These calculated values have been blurred a little, so none is exact.

For a system consisting of PdSe2 on In2Se3-oct, the approximate r²SCAN+rVV10 with HSE06 band edges electron barrier from the lower sheet into the upper is 1.80 eV.
For the KInTe2(211)/Si2N2O(100) heterojunction, we find the approximate r²SCAN+rVV10 with HSE06 band edges conduction offset (film less substrate) to be -2.50 eV.
Question: For the TiSb2/InGaAs2(001) metal-semiconductor junction (remark: this method failed its lab check), what is the hole barrier in approximate r²SCAN with HSE06 band edges? Answer: 0.5 eV.
The entry for a (11-22) GB in Ru with C and O interstitials at sites 1 and 3 respectively records the approximate HSE06 (Ansatz, on a learned potential's structure, coarse mesh) segregation energy per defect as -0.5 eV.
For interstitial hydrogen diffusion in monoclinic Ga2O3 (C2/m, β-phase, +1 charge state), the approximate HSE06 migration barrier (along [0 1 0]) is about 0.50 eV.
Approximate r²SCAN+rVV10 with HSE06 band edges predicts the electron barrier from the lower sheet into the upper for a LaOCl/ZrNCl heterobilayer to be about 2.26 eV.
Within the approximate r2SCAN approximation, the segregation energy (from the interior of Si) for Zn in place of Ge or Si at the interface of Si on Si0.75Ge0.25(001) (0.83×10¹⁴ per cm²) (remark: the alloy is an ordered stand-in) takes the value -0.2 eV.
